# Properties predicted by machine learning for real and hypothetical materials (not simulated directly)

[ML-r2SCAN+rVV10] Ca2HfO4 (001) (Pbca): ionisation energy = 4.7 eV
[ML-r2SCAN+rVV10] BGaSb2 (112) (P-4m2): ionisation energy = 4.7 eV
[ML-r²SCAN] GaAl7O12 (10-11) (R-3): ionisation energy = 6.9 eV
[ML-r²SCAN] Mn2Os(CN)6 (10-10) (P-31m): ionisation energy = 6.1 eV
[ML-r2SCAN+rVV10] K2PoGeS4 (211) (I-42m): ionisation energy = 4.7 eV
[ML-r2SCAN+rVV10] LiNpCl5 (010) (C2/c): ionisation energy = 7.4 eV
[ML-r2SCAN+rVV10] Zn5Te4S (11-20) (P3m1): ionisation energy = 5.5 eV
[ML-r2SCAN+rVV10] H25C20BrO4 (10-14) (R-3m): ionisation energy = 5.4 eV
[ML-r²SCAN] Zn2GeO4 (10-1) (P2/c): ionisation energy = 6.5 eV
[ML-r2SCAN+U] AlGa2(PO4)3 (10-1) (C2): ionisation energy = 8.1 eV
[ML-r²SCAN] GaSiSe (R-3m), (0001) surface: ionisation energy = 5.5 eV
[ML-r²SCAN] β-Ba(OH)2 (110): ionisation energy = 4.7 eV
[ML-r2SCAN+rVV10] NiHfO2(OH)2 (131) (P2_1/c): ionisation energy = 5.2 eV
[ML-r2SCAN+rVV10] Ra4Zr3TiSe12 (100) (Pm): ionisation energy = 5.0 eV
[ML-r2SCAN+rVV10] CdSiPb2I3Cl6 (P1), (101) surface: ionisation energy = 6.6 eV
[ML-r²SCAN] K2Hf2O5 (Pnna), (112) surface: ionisation energy = 4.6 eV
[ML-r2SCAN+rVV10] MgAl2Se4 (101) (I-4): ionisation energy = 6.1 eV
[ML-r2SCAN+rVV10] Te2O3F2 (P-1), (102) surface: ionisation energy = 7.0 eV
[ML-r²SCAN] AgGeSeN (010) (Pmc2_1): ionisation energy = 5.2 eV
[ML-r²SCAN] SnPO3Br3 (10-2) (P-1): ionisation energy = 7.4 eV
[ML-r2SCAN+rVV10] AgGaSnTe4 (001) (P-1): ionisation energy = 5.2 eV
[ML-r²SCAN] BaCd7Hg4O12 (101) (Pca2_1): ionisation energy = 5.0 eV
[ML-r²SCAN] GaAuO2 (11-20) (P6_3/mmc): ionisation energy = 5.1 eV
[ML-r²SCAN] Ba3Sc6Ga6Te12S7 (010) (P1): ionisation energy = 4.9 eV
[ML-r²SCAN] FrTl2I3 (10-13) (P-3m1): ionisation energy = 5.5 eV
[ML-r²SCAN] CuAu2F8 (110) (P-1): ionisation energy = 8.5 eV
[ML-r²SCAN] H26C29N2O7 (P1), (111) surface: ionisation energy = 5.4 eV
[ML-r2SCAN+rVV10] ScB3S6 (P63/m), (21-31) surface: ionisation energy = 6.3 eV
[ML-r²SCAN] NaAlSnP2 (11-20) (R3m): ionisation energy = 4.5 eV
[ML-r²SCAN] Zn3WO6 (10-1) (P1): ionisation energy = 6.8 eV
[ML-r²SCAN] Ca2(CN2)F2 (P-3m1), (01-11) surface: ionisation energy = 5.2 eV
[ML-r²SCAN] AgBi2O6 (11-2) (C2/m): ionisation energy = 6.8 eV